According to ML-r2SCAN+rVV10, BaLa2Se4 (Cmcm) has an average electron effective mass of 0.63 m_e.
At the ML-r2SCAN+rVV10 level, BiSnTe3 (R-3) shows an average electron effective mass of 0.152 m_e.
At the ML-r2SCAN+rVV10 level, H11C14Br2O2 (#41) shows an average electron effective mass of 5.0 m_e.
According to ML-r2SCAN+rVV10, PdGeS3 (#12) has an average electron effective mass of 0.52 m_e.
At the ML-r2SCAN+U level, BiMn2O2(AsO4) (#62) shows an average electron effective mass of 0.86 m_e.
According to ML-r2SCAN+U, Ca4Bi3ReO12 (#160) has an average electron effective mass of 4.5 m_e.
According to ML-r2SCAN+rVV10, LaDyO2Cl2 (#129) has an average electron effective mass of 0.86 m_e.
According to ML-HSE06 with spin-orbit coupling where it matters, over all directions, Ca2LaTaO6 (#188) has an average electron effective mass of 1.45 m_e.